Learned estimates of DFT results for known or invented materials.

## monoclinic Pt3PdGe4 (space group Pm, monoclinic)
ML-DFT-r2SCAN results
avg. Im ε_inter for λ from 800 to 2500 nm: 27

## hexagonal Y4SbAsC2 (space group P-6m2, hexagonal)
ML-DFT-r2SCAN results
avg. Im ε_inter for λ from 800 to 2500 nm: 9